Output of a DFT surrogate.

1. amorphous niobium indium oxide (In/(Nb+In) = 0.31): ML-r2SCAN with HSE06's shift (remark: a learned potential made the glass; this method failed a lab check) estimated optical gap E_opt from Tauc extrapolation 4.1 eV